Compound  Functional  Remark  Hole barrier from the first layer into the second [eV]
In0.1875Al0.625Ga0.1875As/AlGaAs (Al content 75%) heterojunction grown on GaAs(001)  ML-HSE06 + spin-orbit coupling  this method failed a lab check  0.15
In0.1875Al0.8125Sb/InP0.6875Sb0.3125 on InP(110)  ML-HSE06 + spin-orbit coupling  this method failed a lab check  0.32
InAlAs (In content 43.75%)/Al0.875Ga0.125As0.6875Sb0.3125 heterojunction grown on GaAs(001)  ML-HSE06 + spin-orbit coupling  this method failed a lab check  -0.27
GaAs/Al0.125Ga0.875As0.625P0.375 heterojunction grown on Si0.75Ge0.25(001)  ML-HSE06 + spin-orbit coupling  this method failed a lab check  0.29